Approximate values from a learned model for known or invented materials

With an ML model of a dielectric-dependent hybrid + spin-orbit coupling, we obtain for the interface of AgTaO₃ with K₀.₅Ag₀.₅Ta₀.₇₅Sb₀.₂₅O₃ grown on K₀.₅Na₀.₅TaO₃(001) (remark: this method failed a lab check) a conduction band offset E_c(K₀.₅Ag₀.₅Ta₀.₇₅Sb₀.₂₅O₃) − E_c(AgTaO₃) of 0.05 eV.

Calculations on β-Al1.25In0.25Ga0.5O3/β-Al0.5Ga1.5O3 on β-AlGaO3(−201) with an ML model of a dielectric-dependent hybrid + spin-orbit coupling (remark: this method failed a lab check) yield a conduction band offset E_c(β-Al₀.₅Ga₁.₅O₃) − E_c(β-Al₁.₂₅In₀.₂₅Ga₀.₅O₃) of -0.39 eV.

With an ML model of a dielectric-dependent hybrid + spin-orbit coupling, we obtain for the interface of La₀.₅Bi₀.₅InO₃ with YInO₃ grown on K₀.₅Ag₀.₅NbO₃(001) (remark: this method failed a lab check) a conduction band offset E_c(YInO₃) − E_c(La₀.₅Bi₀.₅InO₃) of 0.20 eV.

With an ML model of a dielectric-dependent hybrid + spin-orbit coupling, we obtain for β-AlIn0.25Ga0.75O3/β-Al0.25In0.5Ga1.25O3 on β-Ga2O3(010) (remark: this method failed a lab check) a conduction band offset E_c(β-Al₀.₂₅In₀.₅Ga₁.₂₅O₃) − E_c(β-AlIn₀.₂₅Ga₀.₇₅O₃) of -0.93 eV.

Calculations on the interface of β-Al₀.₇₅In₀.₅Ga₀.₇₅O₃ with β-AlGaO₃ grown on β-Al₁.₂₅In₀.₅Ga₀.₂₅O₃(010) with an ML model of a dielectric-dependent hybrid + spin-orbit coupling (remark: this method failed a lab check) yield a conduction band offset E_c(β-AlGaO₃) − E_c(β-Al₀.₇₅In₀.₅Ga₀.₇₅O₃) of 1.09 eV.

With an ML model of a dielectric-dependent hybrid + spin-orbit coupling, we obtain for the interface of CaSnO₃ with Ba₀.₅Pb₀.₅TiO₃ grown on SrTiO₃(001) (remark: this method failed a lab check) a conduction band offset E_c(Ba₀.₅Pb₀.₅TiO₃) − E_c(CaSnO₃) of -0.91 eV.

Calculations on the interface of β-Al₁.₅Sc₀.₅O₃ with β-Al₀.₂₅Ga₁.₇₅O₃ grown on β-Ga₂O₃(010) with an ML model of a dielectric-dependent hybrid + spin-orbit coupling (remark: this method failed a lab check) yield a conduction band offset E_c(β-Al₀.₂₅Ga₁.₇₅O₃) − E_c(β-Al₁.₅Sc₀.₅O₃) of -1.57 eV.

Calculations on the interface of KTaO₃ with Ba₀.₅Sr₀.₅TiO₃ grown on BaSn₀.₇₅Ti₀.₂₅O₃(001) with an ML model of a dielectric-dependent hybrid + spin-orbit coupling (remark: this method failed a lab check) yield a conduction band offset E_c(Ba₀.₅Sr₀.₅TiO₃) − E_c(KTaO₃) of -0.18 eV.

Calculations on the interface of β-Al₁.₂₅In₀.₅Ga₀.₂₅O₃ with β-Al₁.₅Ga₀.₅O₃ grown on β-Al₀.₇₅Ga₁.₂₅O₃(010) with an ML model of a dielectric-dependent hybrid + spin-orbit coupling (remark: this method failed a lab check) yield a conduction band offset E_c(β-Al₁.₅Ga₀.₅O₃) − E_c(β-Al₁.₂₅In₀.₅Ga₀.₂₅O₃) of 1.22 eV.

Calculations on the interface of β-Al₀.₂₅In₀.₂₅Ga₁.₅O₃ with β-Al₁.₂₅In₀.₅Ga₀.₂₅O₃ grown on β-Ga₂O₃(010) with an ML model of a dielectric-dependent hybrid + spin-orbit coupling (remark: this method failed a lab check) yield a conduction band offset E_c(β-Al₁.₂₅In₀.₅Ga₀.₂₅O₃) − E_c(β-Al₀.₂₅In₀.₂₅Ga₁.₅O₃) of 0.41 eV.

Calculations on the interface of SrSnO₃ with Sr₀.₅Ca₀.₅SnO₃ grown on SrTiO₃(001) with an ML model of a dielectric-dependent hybrid + spin-orbit coupling (remark: this method failed a lab check) yield a conduction band offset E_c(Sr₀.₅Ca₀.₅SnO₃) − E_c(SrSnO₃) of 0.23 eV.

With an ML model of a dielectric-dependent hybrid + spin-orbit coupling, we obtain for Sr0.5Pb0.5TiO3/SrHfO3 on PbHfO3(001) (remark: this method failed a lab check) a conduction band offset E_c(SrHfO₃) − E_c(Sr₀.₅Pb₀.₅TiO₃) of 2.42 eV.

Calculations on LaAl0.75Lu0.25O3/CaZrO3 on KNb0.5Sb0.5O3(001) with an ML model of a dielectric-dependent hybrid + spin-orbit coupling (remark: this method failed a lab check) yield a conduction band offset E_c(CaZrO₃) − E_c(LaAl₀.₇₅Lu₀.₂₅O₃) of -0.54 eV.

With an ML model of a dielectric-dependent hybrid + spin-orbit coupling, we obtain for the interface of PbHfO₃ with K₀.₅Ag₀.₅Ta₀.₂₅Nb₀.₇₅O₃ grown on LaSc₀.₅In₀.₅O₃(001) (remark: this method failed a lab check) a conduction band offset E_c(K₀.₅Ag₀.₅Ta₀.₂₅Nb₀.₇₅O₃) − E_c(PbHfO₃) of -1.09 eV.

With an ML model of a dielectric-dependent hybrid + spin-orbit coupling, we obtain for the interface of K₀.₅Na₀.₅TaO₃ with K₀.₅Ag₀.₅Ta₀.₂₅Nb₀.₇₅O₃ grown on LaScO₃(001) (remark: this method failed a lab check) a conduction band offset E_c(K₀.₅Ag₀.₅Ta₀.₂₅Nb₀.₇₅O₃) − E_c(K₀.₅Na₀.₅TaO₃) of -0.60 eV.

Calculations on SrSnO3/K0.5Na0.5NbO3 on KNbO3(001) with an ML model of a dielectric-dependent hybrid + spin-orbit coupling (remark: this method failed a lab check) yield a conduction band offset E_c(K₀.₅Na₀.₅NbO₃) − E_c(SrSnO₃) of -0.85 eV.

With an ML model of a dielectric-dependent hybrid + spin-orbit coupling, we obtain for the interface of AgNbO₃ with YInO₃ grown on LaAlO₃(001) (remark: this method failed a lab check) a conduction band offset E_c(YInO₃) − E_c(AgNbO₃) of 2.20 eV.

Calculations on the interface of β-Al₀.₅Ga₁.₅O₃ with β-Al₁.₂₅Ga₀.₇₅O₃ grown on β-Al₀.₂₅In₀.₂₅Ga₁.₅O₃(001) with an ML model of a dielectric-dependent hybrid + spin-orbit coupling (remark: this method failed a lab check) yield a conduction band offset E_c(β-Al₁.₂₅Ga₀.₇₅O₃) − E_c(β-Al₀.₅Ga₁.₅O₃) of 0.70 eV.

Calculations on the interface of β-Al₀.₅In₀.₂₅Ga₁.₂₅O₃ with β-Al₁.₅Ga₀.₅O₃ grown on β-Al₀.₅In₀.₂₅Ga₁.₂₅O₃(2̄01) with an ML model of a dielectric-dependent hybrid + spin-orbit coupling (remark: this method failed a lab check) yield a conduction band offset E_c(β-Al₁.₅Ga₀.₅O₃) − E_c(β-Al₀.₅In₀.₂₅Ga₁.₂₅O₃) of 0.87 eV.

Calculations on SrSnO3/Sr0.5Pb0.5SnO3 on SrZrO3(001) with an ML model of a dielectric-dependent hybrid + spin-orbit coupling (remark: this method failed a lab check) yield a conduction band offset E_c(Sr₀.₅Pb₀.₅SnO₃) − E_c(SrSnO₃) of 0.13 eV.

With an ML model of a dielectric-dependent hybrid + spin-orbit coupling, we obtain for PbZr0.75Sn0.25O3/LaScO3 on SrHf0.75Ti0.25O3(001) (remark: this method failed a lab check) a conduction band offset E_c(LaScO₃) − E_c(PbZr₀.₇₅Sn₀.₂₅O₃) of 2.25 eV.

With an ML model of a dielectric-dependent hybrid + spin-orbit coupling, we obtain for the interface of β-Al₀.₅In₀.₂₅Ga₁.₂₅O₃ with β-Al₀.₅In₀.₅GaO₃ grown on β-Al₁.₅In₀.₅O₃(001) (remark: this method failed a lab check) a conduction band offset E_c(β-Al₀.₅In₀.₅GaO₃) − E_c(β-Al₀.₅In₀.₂₅Ga₁.₂₅O₃) of -0.22 eV.

Calculations on NaTa0.25Sb0.75O3/AgTa0.5Sb0.5O3 on PbHf0.25Ti0.75O3(001) with an ML model of a dielectric-dependent hybrid + spin-orbit coupling (remark: this method failed a lab check) yield a conduction band offset E_c(AgTa₀.₅Sb₀.₅O₃) − E_c(NaTa₀.₂₅Sb₀.₇₅O₃) of 0.75 eV.

With an ML model of a dielectric-dependent hybrid + spin-orbit coupling, we obtain for the interface of K₀.₅Ag₀.₅NbO₃ with PbHfO₃ grown on LaScO₃(001) (remark: this method failed a lab check) a conduction band offset E_c(PbHfO₃) − E_c(K₀.₅Ag₀.₅NbO₃) of 1.09 eV.